Estimates from a network trained on simulations (not first-principles results):

With ML-r²SCAN, we obtain for amorphous Mo89P11 (remark: a learned potential made the glass) a formation energy per atom of 0.15 eV per atom.
With ML-r2SCAN+rVV10, we obtain for amorphous Al91Ba9 oxide (remark: a learned potential made the glass) a formation energy per atom of -3.24 eV per atom.
Calculations on amorphous Zr82Ta18 oxide with ML-r2SCAN+rVV10 (remark: a learned potential made the glass) yield a formation energy per atom of -3.54 eV per atom.
Calculations on non-crystalline Sc-Se-Ge-Ag (22 at.% Se, 14 at.% Ge and 12 at.% Ag, balance Sc) with ML-r2SCAN+rVV10 (remark: a learned potential made the glass) yield a formation energy per atom of -0.89 eV per atom.